Estimates for ideal, clean interfaces

* interface between Cu3Au(111) and TaN-terminated Ta2N(−12−11): estimated r2SCAN+rVV10 (remark: this method has passed no lab check, and failed one on pairs that react) work of separation 3.21 J/m²
* trigonal IrGe4(10-11)/cubic BP(110): estimated r2SCAN+rVV10 (remark: this method failed a lab check: work of separation) work of separation 1.77 J/m²
* Pnma Cr3C2(001) on P42/mnm TiO2(101): estimated r2SCAN+rVV10 (remark: this method failed a lab check: work of separation) work of separation 2.55 J/m²
* orthorhombic ThSe2(101)/rhombohedral InGaZnO4(11-20): estimated r2SCAN+rVV10 work of separation 0.99 J/m²